Estimates, from a fitted model

compound | ML-estimated lattice thermal conductivity [W/(m K)]
Rb2HfP3Se9 0.56
ErGePd 3.2
Tb0.64Y0.36In5Rh 2.5
As2BaSr2 1.7
La3GaGeTe7 0.70
Er0.1Pr0.9Mn1.78As2 3.7
LaSbCo 2.9
Y3Nb2Co3Ge7 4.5
Pb0.38Ga0.02Sn0.4In0.2Te 1.0
As0.7212Ce0.89Fe4Sb11.2988 1.5
SbIrCl (F-43m) 4.2
Zn4SSe2Te 9
Ce0.1Gd0.9Ni0.72Bi1.91 1.4
YAuBi 2.3
InMn2Sb2 2.1
Y4Sb6Te15 0.8
AgSbO2 1.8
Er5As3P 4.4
RbZnAs (No. 129) 2.5
CaGaCd3 1.4
B12H11S2Si 3.2
Fe0.97Co0.03N 28
Pd0.995Ir0.005As2 12
Rb6GaP3 0.58